Neural-network predictions for possibly hypothetical materials

We ran ML-r2SCAN+rVV10 on single-layer WSi2N4 supported on Zr(10-10) and found that its work per unit area to rigidly separate the interface is 0.65 J m⁻².
When single-layer InSe supported on As(01-12) is calculated with ML-r2SCAN+rVV10, the work per unit area to rigidly separate the interface is 0.28 J m⁻².
We ran ML-r2SCAN+rVV10 on single-layer PdSe2 supported on Zn(0001) and found that its work per unit area to rigidly separate the interface is 0.54 J m⁻².
We ran ML-r2SCAN+rVV10 on single-layer GaTe supported on As(0001) and found that its work per unit area to rigidly separate the interface is 0.21 J m⁻².
We ran ML-r2SCAN+rVV10 on single-layer HfS2 supported on Au(100) and found that its work per unit area to rigidly separate the interface is 0.63 J m⁻².
We ran ML-r2SCAN+rVV10 on single-layer ZrSe3 supported on Tl(0001) and found that its work per unit area to rigidly separate the interface is 0.90 J m⁻².
When single-layer SnSe supported on Sn(101) is calculated with ML-r2SCAN+rVV10, the work per unit area to rigidly separate the interface is 0.54 J m⁻².
When single-layer PtTe2 supported on Cd(10-10) is calculated with ML-r2SCAN+rVV10, the work per unit area to rigidly separate the interface is 0.52 J m⁻².
When single-layer Sb2Te3 supported on Hf(0001) is calculated with ML-r2SCAN+rVV10, the work per unit area to rigidly separate the interface is 3.56 J m⁻².
When monolayer WSSe (Se side down) on Hf(0001) is calculated with ML-r2SCAN+rVV10, the work per unit area to rigidly separate the interface is 1.66 J m⁻².
When monolayer PtS2 on HfTe2 is calculated with ML-r2SCAN+rVV10, the work per unit area to rigidly separate the interface is 0.24 J m⁻².
When single-layer ZrS3 supported on Tl(0001) is calculated with ML-r2SCAN+rVV10, the work per unit area to rigidly separate the interface is 0.48 J m⁻².